Neural-network predictions for real and hypothetical materials:

We ran ML-r2SCAN on WDy2O6 (P42/mnm, tetragonal) (remark: 4f levels left out) and found that its predicted least direct gap is 3.22 eV.
We ran ML-r2SCAN on CsInCr2O8 (C2/m) and found that its predicted least direct gap is 2.91 eV.
When Ti2PtSr3O9 (P-3c1, trigonal) is calculated with ML-HSE06, the predicted least direct gap is 3.11 eV.
When Ba2GaO7H7 (C2/c, monoclinic) is calculated with ML-HSE06, the predicted least direct gap is 5.97 eV.
When Te2ZnFeO6 (P21/c, monoclinic) is calculated with ML-r2SCAN, the predicted least direct gap is 1.47 eV.
We ran ML-r2SCAN+U+rVV10 on FeGdCeO5 (I4122, tetragonal) and found that its predicted least direct gap is 1.98 eV.
We ran ML-HSE06 on Cs2RuBr4F2 (I4/mmm) and found that its predicted least direct gap is 2.13 eV.
When Cr2La6Na2Te13 (Fddd, orthorhombic) is calculated with ML-r2SCAN+rVV10, the predicted least direct gap is 0.41 eV.
We ran ML-r2SCAN on LiCoPO5H (P-1, triclinic) and found that its predicted least direct gap is 1.60 eV.
When PtSc6LuCsS12 (R-3m, rhombohedral) is calculated with ML-HSE06, the predicted least direct gap is 1.83 eV.
When Li20Cd7Si7MoO34 (R3m, rhombohedral) is calculated with ML-HSE06, the predicted least direct gap is 4.05 eV.
When Hg9Hf2K10F36 (Cm, monoclinic) is calculated with ML-HSE06, the predicted least direct gap is 3.77 eV.
We ran ML-HSE06 on Bi3DyNdCsS10 (P21/m, monoclinic) (remark: 4f levels left out) and found that its predicted least direct gap is 1.83 eV.
When Zr2Al2Ca3SiO12 (I4122, tetragonal) is calculated with ML-HSE06, the predicted least direct gap is 5.91 eV.
We ran ML-HSE06 on Ba3Mn3GePb2S9 (P213, cubic) and found that its predicted least direct gap is 2.64 eV.
We ran ML-HSE06 on lithium hexafluoroarsenate (R-3, rhombohedral) and found that its predicted least direct gap is 8.45 eV.